Estimated by a model fitted to DFT

CoGe2(110) on top of SrTa4O11(10-12) / ML-estimated r2SCAN+rVV10 (remark: this method failed a lab check: work of separation) / work of separation W_sep: 1.3 J/m^2
Fm-3m Pt(111) on Fddd RuGa2(010) / ML-estimated r2SCAN+rVV10 (remark: this method failed a lab check: work of separation) / work of separation W_sep: 3.94 J/m^2
TaTe2(20-1) on top of Tm2O2S(0001) / ML-estimated r2SCAN+rVV10 (remark: this method failed a lab check: work of separation) / work of separation W_sep: 0.45 J/m^2
Ti5Te4(110) on top of TaB(001) / ML-estimated r2SCAN+rVV10 / work of separation W_sep: 1.88 J/m^2
P63mc CdSe(10-10) on P63mc CuI(10-10) / ML-estimated r2SCAN+rVV10 / work of separation W_sep: 0.65 J/m^2
Pnma TiSi(110) on P-3m1 Tm2O2S(01-11) / ML-estimated r2SCAN+rVV10 (remark: this method failed a lab check: work of separation) / work of separation W_sep: 1.31 J/m^2
ZnSnSb2(110) on top of YNiSb(110) / ML-estimated r2SCAN+rVV10 / work of separation W_sep: 1.85 J/m^2
SrHg(110) on top of In(001) / ML-estimated r2SCAN+rVV10 / work of separation W_sep: 1.35 J/m^2
Ni2Si(210) covered by Ce(001) / ML-estimated r2SCAN+rVV10 (remark: this method has passed no lab check, and failed one on pairs that react) / work of separation W_sep: 3.23 J/m^2
TbTe(100) on top of PdCu3(110) / ML-estimated r2SCAN+rVV10 / work of separation W_sep: 2 J/m^2
VN(110) covered by Os(0001) / ML-estimated r2SCAN+rVV10 (remark: this method has passed no lab check, and failed one on pairs that react) / work of separation W_sep: 3.94 J/m^2
β-W(110) on top of BaTe2(112) / ML-estimated r2SCAN+rVV10 (remark: this method failed a lab check: work of separation) / work of separation W_sep: 2.24 J/m^2